Surrogate-model predictions for possibly hypothetical materials

| formula | space group | method | estimated band gap [eV] |
|---|---|---|---|
| orthorhombic VK<sub>3</sub>O<sub>4</sub> | #62 | ML-r2SCAN+U | 4.47 |
| Cu4CrMgO6 | Cm | ML-r2SCAN+U | 0.34 |
| orthorhombic In<sub>4</sub>PdRhY<sub>2</sub> | #26 | ML-r²SCAN | 0.00 |
| orthorhombic NbPTe<sub>3</sub>Se | #65 | ML-r2SCAN+rVV10 | 0.00 |